Approximate values: calculated results with some random noise added.

The unrelaxed work of separation obtained with approximate r2SCAN for crystalline WC/a-ZrO2, with 2 O/nm² at the interface (remark: a learned potential made the glass) is about 3.32 J/m².
In this work, the unrelaxed work of separation for Pt3Ru/a-Al2O3 (remark: a learned potential made the glass) at the approximate r2SCAN level is about 1.11 J/m².
In the approximate r2SCAN description of crystalline W3ZrN4 on amorphous HfO2 with 2 O/nm² between them (remark: a learned potential made the glass), the unrelaxed work of separation is 1.89 J/m².
The approximate r2SCAN functional places the unrelaxed work of separation for crystalline NbTi/a-Al2O3 (remark: a learned potential made the glass) at 4.18 J/m².
Applied to TaSi3/a-ZrO2 (remark: a learned potential made the glass), approximate r2SCAN gives the unrelaxed work of separation as about 2.1 J/m².
Going by approximate r2SCAN, the unrelaxed work of separation for crystalline MoNb on amorphous ZrO2 with 7 O/nm² between them (remark: a learned potential made the glass) should be about 2.9 J/m².
For largely disordered BaNi/a-HfSiO4, with 4.5 O/nm² at the interface (remark: a learned potential made the glass), the unrelaxed work of separation expected from approximate r2SCAN is about 2.0 J/m².
Based on approximate r2SCAN, the unrelaxed work of separation for crystalline AlTi/a-ZrO2, with 2 O/nm² at the interface (remark: a learned potential made the glass) is estimated at 4.0 J/m².
With the approximate r2SCAN functional, the unrelaxed work of separation for AgRu/a-ZrO2 (remark: a learned potential made the glass) works out to 0.5 J/m².
Note on crystalline Al on amorphous HfSiO4 with 4.5 O/nm² between them (remark: a learned potential made the glass): unrelaxed work of separation with approximate r2SCAN is about 2.48 J/m².
